Estimates for ideal, clean interfaces

F-43m ZnS(110) on P-3m1 Ge2Sb2Te5(0001) by estimated r2SCAN+rVV10 → W_sep 0.27 J m⁻²
IrGe(001) grown on Ru(10-11) by estimated r2SCAN+rVV10 → W_sep 3.95 J m⁻²
Pt(110) grown on Sc2Se3(001) by estimated r2SCAN+rVV10 (remark: this method failed a lab check: work of separation) → W_sep 1.9 J m⁻²
YIr2(111) grown on Cu3Ge(100) by estimated r2SCAN+rVV10 → W_sep 3.26 J m⁻²
ScNi2(111) grown on ZrSe2(0001) by estimated r2SCAN+rVV10 (remark: this method failed a lab check: work of separation) → W_sep 1.88 J m⁻²
CrB(010) grown on KGa3(112) by estimated r2SCAN+rVV10 (remark: this method failed a lab check: work of separation) → W_sep 3.03 J m⁻²
HfSi(001) grown on Cu(111) by estimated r2SCAN+rVV10 → W_sep 3.06 J m⁻²
Cd(0001)/Si2N2O(110) by estimated r2SCAN+rVV10 (remark: this method failed its lab check) → W_sep 0.91 J m⁻²
Re(10-10) grown on InN(10-10) by estimated r2SCAN+rVV10 (remark: this method failed a lab check: work of separation) → W_sep 2.98 J m⁻²
CoPt(101) grown on Si(100) by estimated r2SCAN+rVV10 (remark: this method failed a lab check: work of separation) → W_sep 3.29 J m⁻²
P63/mmc Tm(0001) on I4/mcm W5Si3(101) by estimated r2SCAN+rVV10 → W_sep 3.78 J m⁻²
Sm2O2Se(01-11) grown on SnO(001) by estimated r2SCAN+rVV10 → W_sep 0.33 J m⁻²
MgV2O6(001) grown on CdAs2(110) by estimated r2SCAN+rVV10 → W_sep 0.73 J m⁻²
PdHg(101) grown on Ba4Ta2O9(10-12) by estimated r2SCAN+rVV10 (remark: this method failed a lab check: work of separation) → W_sep 0.71 J m⁻²
Na(110) grown on RuSb2(110) by estimated r2SCAN+rVV10 (remark: this method failed a lab check: work of separation) → W_sep 1.12 J m⁻²
ZrGe(110) grown on MgCu2(110) by estimated r2SCAN+rVV10 → W_sep 2.63 J m⁻²